Estimates, from a fitted model

# ML-estimated lattice thermal conductivity [W/mK]
SnSr4As4 = 1.25
Ta0.81Ru0.15Co0.85Sb = 2.31
Co0.43Ni0.57Sb3 (space group No. 204) = 3.53
Ni4CeSb12 = 2.11
LaGe0.0252Pd0.8148Bi2.04 = 1.10
Tb0.3Pr0.7Ni0.74Bi1.9 = 1.48
Sr0.799Ba0.141Fe4Sb12.08 = 1.69
FeAu2Te2 = 1.09